Machine-learning estimates, not calculations

ML-HSE06 predicts that interstitial N carrying total charge -1 in GaP (zinc-blende) has a kinetic barrier to long-range diffusion of 1.65 eV.

estimated HSE06 gives Ca in place of one Ga atom next to Cu substituting for Ga in wurtzite GaN (remark: shallow levels aren't counted) a transition level above valence band (+1/0) of 0.12 eV.